ML estimates for possibly hypothetical materials:

With ML-r2SCAN+rVV10, we obtain for amorphous B62Sb24W14 oxynitride with 47% N (remark: a learned potential made the glass) a density of 4.27 g/cm³.